Rough figures, taken from calculations and perturbed at random

compound; system; theory; remark; (+1/0) level relative to the valence band maximum [eV]
4H-silicon carbide; defect pair of a substitutional P impurity at the Si site and a substitutional vanadium impurity at the Si site; approximate DFT-HSE06; -; 1.61
ferroelectric orthorhombic hafnium dioxide; Al_Hf-Y_Hf; approximate DFT-HSE06; the host may rearrange around Al_Hf–Y_Hf(+1); 0.15